A fitted model's guesses for real and hypothetical materials (not first-principles results)

With ML-DFT-r2SCAN, we obtain for Ga0.4La0.34Al0.14Zr0.12O1.56 glass (remark: a learned potential made the glass) a static dielectric constant of 17.

With ML-DFT-r2SCAN, we obtain for In0.85La0.15Ox glass (remark: a learned potential made the glass) a static dielectric constant of 17.

With ML-DFT-r2SCAN, we obtain for Si0.66B0.21P0.07Na0.06O1.84 glass (remark: a learned potential made the glass) a static dielectric constant of 4.1.

With ML-DFT-r2SCAN, we obtain for Pb0.54Te0.46 glass (remark: a learned potential made the glass) a static dielectric constant of 33.

With ML-DFT-r2SCAN, we obtain for amorphous Te69La17Ni14 oxide (remark: a learned potential made the glass) a static dielectric constant of 19.

Calculations on Ta0.46Nb0.45Hf0.09O2.46 glass with ML-DFT-r2SCAN (remark: a learned potential made the glass) yield a static dielectric constant of 20.

With ML-DFT-r2SCAN, we obtain for In0.75Al0.18Ta0.07O1.57 glass (remark: a learned potential made the glass) a static dielectric constant of 16.

Calculations on silicon boron oxynitride glass (B/(Si+B) = 0.16, N/(N+O) = 0.57) with ML-DFT-r2SCAN (remark: a learned potential made the glass) yield a static dielectric constant of 6.1.

With ML-DFT-r2SCAN, we obtain for amorphous Si42Al35K23 oxide (remark: a learned potential made the glass) a static dielectric constant of 5.9.

Calculations on Hf0.86Mg0.1Ti0.04O1.9 glass with ML-DFT-r2SCAN (remark: a learned potential made the glass) yield a static dielectric constant of 19.

With ML-DFT-r2SCAN, we obtain for zirconium aluminum hafnium lanthanum oxynitride glass (Al/(Zr+Al+Hf+La) = 0.18, Hf/(Zr+Al+Hf+La) = 0.09, La/(Zr+Al+Hf+La) = 0.05, N/(N+O) = 0.48) (remark: a learned potential made the glass) a static dielectric constant of 26.

Calculations on amorphous Ta41Hf30Al29 oxide with ML-DFT-r2SCAN (remark: a learned potential made the glass) yield a static dielectric constant of 15.

Calculations on Si0.75H0.15O0.1 glass (2.383 g/cm3) with ML-DFT-r2SCAN (remark: a learned potential made the glass) yield a static dielectric constant of 14.

With ML-DFT-r2SCAN, we obtain for Si0.5Se0.32Ge0.18 glass (remark: a learned potential made the glass) a static dielectric constant of 12.

Calculations on amorphous In70Zn11Hf11Sn8 oxide with ML-DFT-r2SCAN (remark: a learned potential made the glass) yield a static dielectric constant of 17.

Calculations on amorphous Mg78B22 oxynitride with 18% N with ML-DFT-r2SCAN (remark: a learned potential made the glass) yield a static dielectric constant of 9.

With ML-DFT-r2SCAN, we obtain for amorphous Lu90Cu10 oxynitride with 56% N (remark: a learned potential made the glass) a static dielectric constant of 19.

Calculations on Ge0.44Te0.37Se0.19 glass with ML-DFT-r2SCAN (remark: a learned potential made the glass) yield a static dielectric constant of 25.

Calculations on amorphous Sb79Al21 oxide with ML-DFT-r2SCAN (remark: a learned potential made the glass) yield a static dielectric constant of 13.

With ML-DFT-r2SCAN, we obtain for amorphous W95Nb5 oxide (remark: a learned potential made the glass) a static dielectric constant of 13.

Calculations on amorphous Zr82La9Ti9 oxide with ML-DFT-r2SCAN (remark: a learned potential made the glass) yield a static dielectric constant of 24.

With ML-DFT-r2SCAN, we obtain for Si0.83Lu0.17O1.92 glass (remark: a learned potential made the glass) a static dielectric constant of 5.2.

Calculations on amorphous Hf76Ti21Zr3 oxide with ML-DFT-r2SCAN (remark: a learned potential made the glass) yield a static dielectric constant of 21.

With ML-DFT-r2SCAN, we obtain for La0.63Mg0.37O1.32 glass (remark: a learned potential made the glass) a static dielectric constant of 22.